Estimated by a model fitted to DFT

formula & space group & case & functional & complex binding energy (neutral defects, energy cost of separating the pair) [eV] \\
\hline
bixbyite In$_2$O$_3$ & Ia$\bar{3}$, cubic & Ca incorporated on the In sublattice paired with I incorporated on the O sublattice & ML-predicted HSE06 & 2.71 \\
diamond cubic Si & - & As on a lattice site paired with an interstitial vanadium atom & ML-estimated HSE06 & 0.49 \\